Estimates, from a fitted model

Columns: ML-estimated Debye temperature [K]; ML-estimated formation energy [eV/atom]; ML-estimated atomic volume [Å³]; ML-estimated bulk modulus [gigapascals]
KNi: 160 0.16 33 16
tetragonal EuNi1.85Zr0.1As2 (space group I4/mmm): 229 -0.80 17.2 66
GaPd0.92Pt0.08: 311 -0.67 14.8 150
SrPd5As3: 238 -0.65 17.6 110
La2Ni2Sn: 220 -0.54 23 68
NdTe2O: 200 -1.83 25 57
Ca2Mg2CuAs2O2: 355 -1.79 16.6 73
AsPRu3: 344 -0.39 13.9 220